ML estimates for known or invented materials (not calculations):

| formula | symmetry | case | functional | ionization potential [eV] |
|---|---|---|---|---|
| (11-1)-oriented monoclinic ZnTeO4·H2O surface | #15 | from the bulk band edges | ML-DFT-HSE06 | 8.6 |
| (101)-oriented orthorhombic KY(SeO3)2 surface | #62 | from the bulk band edges | ML-DFT-r2SCAN | 5.8 |
| (0001)-oriented rhombohedral Ba6PdTa4O18 surface | #166 | from the bulk band edges | ML-DFT-HSE06 | 5.7 |
| CsBBr4 | P21/c | (011) surface, from the bulk band edges | ML-DFT-r2SCAN | 6.9 |